Surrogate-model predictions

compound & functional & work of separation per unit area [J/m2] \\
\hline
Fm-3m Au(100) on Pm-3m TmAu(100) & ML-predicted r2SCAN+rVV10 & 3.41 \\